# Values estimated by a neural network for materials that may not exist (not first-principles results)

formula  space group  method  highest plasma frequency [eV]
Ba8Au2Pt  C2/m  ML-r2SCAN  1.96
Hf2MgRh  Pmmm  ML-r2SCAN  4.65
Nb5Pd2Pt6Au3  Imm2  ML-r2SCAN  4.48
Hf2FeP  P4/mmm  ML-r2SCAN  3.60
Sr5Ni2Mg  I4/mcm  ML-r2SCAN  2.33
Zn12In17Ga6Sn3  Pmm2  ML-r2SCAN  6.85
MoMn2GeC  P4/mbm  ML-r2SCAN  2.95
HfPd5Al  P4/mmm  ML-r2SCAN  4.37
Mg15Ti5Ag15Pt3  P4/mmm  ML-r2SCAN  3.93
LaPd2Ag8  C2/m  ML-r2SCAN  4.60
YSc2Cu4Ge4  P-62m  ML-r2SCAN  3.67
Ca2Rh3Ir  P6_3/mmc  ML-r2SCAN  4.63